Task: estimate the ML-r2SCAN shifted to the HSE06 gap result for TcBe2Li3PO4F8 in P-1.
Answer: refractive index at long wavelengths 1.555

Task: estimate the ML-r2SCAN shifted to the HSE06 gap result for AgTl2NaF8 in P-1.
Answer: refractive index at long wavelengths 1.84

Task: estimate the ML-r2SCAN+rVV10 shifted to the HSE06 gap result for PrRb2Cl5 in Pnma.
Answer: refractive index at long wavelengths 1.72

Q: What does ML-r2SCAN shifted to the HSE06 gap give for TaVO3F4 in P3m1?
A: The refractive index at long wavelengths is 1.81.

Q: What does ML-r2SCAN+U shifted to the HSE06 gap give for Ba2VP3O12 in C2/c?
A: The refractive index at long wavelengths is 1.88.

Q: What does ML-r2SCAN+rVV10 shifted to the HSE06 gap give for Rb8HI3Cl4 in R-3m?
A: The refractive index at long wavelengths is 1.62.

Task: estimate the ML-r2SCAN+rVV10 shifted to the HSE06 gap result for HgSHI in Pmn2_1.
Answer: refractive index at long wavelengths 2.37

Task: estimate the ML-r2SCAN shifted to the HSE06 gap result for Au2Gd4O9 in P3m1.
Answer: refractive index at long wavelengths 2.17

Task: estimate the ML-r2SCAN shifted to the HSE06 gap result for Cd3Co2SiO8 in P21.
Answer: refractive index at long wavelengths 2.04

Q: What does ML-r2SCAN+rVV10 shifted to the HSE06 gap give for Tb(H2PO2)3 in C2/m?
A: The refractive index at long wavelengths is 1.63.

Q: What does ML-r2SCAN+U shifted to the HSE06 gap give for WAsO4 in Cmcm?
A: The refractive index at long wavelengths is 2.34.

Task: estimate the ML-r2SCAN shifted to the HSE06 gap result for AgUO5B in P2_1/c.
Answer: refractive index at long wavelengths 1.96

Q: What does ML-r2SCAN+U shifted to the HSE06 gap give for K2InF5 in Pnma?
A: The refractive index at long wavelengths is 1.436.

Q: What does ML-r2SCAN shifted to the HSE06 gap + spin-orbit coupling give for RbLaO2 in R-3m?
A: The refractive index at long wavelengths is 1.86.

Task: estimate the ML-r2SCAN+rVV10 shifted to the HSE06 gap result for Te23H14O3 in C2.
Answer: refractive index at long wavelengths 3.10

Task: estimate the ML-r2SCAN+rVV10 shifted to the HSE06 gap result for LaAgH2Br8 in P-1.
Answer: refractive index at long wavelengths 2.18